Estimates from a network trained on simulations (not simulated directly)

| compound | space group | method | remark | result |
|---|---|---|---|---|
| Nb5Si3 on GaN(10-10) | - | ML-r²SCAN with HSE06 band edges | this method failed a lab check | electron barrier 0.90 eV |
| Pd$_4$Ga$_{22}$Mg$_3$La | P-6m2 | ML-r2SCAN meta-GGA | - | plasma frequency 4.60 eV |
| hexagonal Na$_3$As(0001)/cubic BeSe(110) | - | ML-r²SCAN+rVV10 | this method failed a lab check | work of separation 0.26 J/m² |
| TlBr$_3$ | R-3 | ML-r²SCAN and r²SCAN+rVV10 | - | static dielectric constant 9.8 |